Machine-learning estimates, not calculations

monoclinic hafnium(IV) oxide, substitutional Ba on the Hf site neighboring N in an interstitial position (Ba_Hf–Nᵢ) | surrogate HSE06 hybrid DFT | pair binding energy (positive if bound) for Ba_Hf⁰ + Nᵢ³⁺ ⇌ (Ba_Hf–Nᵢ)³⁺: 1.14 eV